Wherever a method is named below, the value is a machine-learned estimate of what it would give, not a calculation or measurement. Some random noise has been added.

Modelling molybdenum at an interstitial site in the interfacial region of CuS2/Si(110) (remark: an idealized interface) with ML-predicted r²SCAN, one finds that the interfacial dopant segregation energy is about -1.54 eV.
For a substitutional zinc atom at the junction of YPb2 and Si(001) (remark: an idealized interface), the ML-predicted r²SCAN segregation energy is -2.15 eV.
The value we adopt for the ML-predicted r²SCAN segregation energy (dopant energy at the best interface site minus that inside the semiconductor) of the platinum interstitial at the junction of PdSn4 and Si(110) (remark: an idealized interface) is -1.8 eV.
ML-predicted r²SCAN puts the segregation energy per atom (most stable interface position minus a position inside the semiconductor) for interstitial niobium at the junction of Tl and SiGe(110) (remark: an idealized interface) at about -1.5 eV.
